Machine-learning estimates, not calculations

| compound | method | remark | interface separation energy [J/m^2] |
|---|---|---|---|
| P63/mmc CuS(0001) on F-43m AlP(111)A | ML-predicted r²SCAN+rVV10 | this method failed a lab check: work of separation | 1.32 |